ML-r2SCAN meta-GGA gives CdCu$_4$Sn$_3$Rh$_4$S$_{12}$ (P$\bar{6}$m2) an avg. Im ε$_{inter}$ for λ from 800 to 2500 nm of 12.

ML-r2SCAN+U gives InGaW$_2$O$_6$ (Pmm2) an elastic modulus c$_{12}$ of 67 GPa.

ML-r2SCAN meta-GGA predicts that Y5HfO6 (P42/m) has an imaginary part of the dielectric function at 633 nm of 7.

ML-r2SCAN meta-GGA predicts that Ca$_{12}$ScAl$_6$Cu$_3$ (Im$\bar{3}$) has an elastic modulus c$_{12}$ of 20 GPa.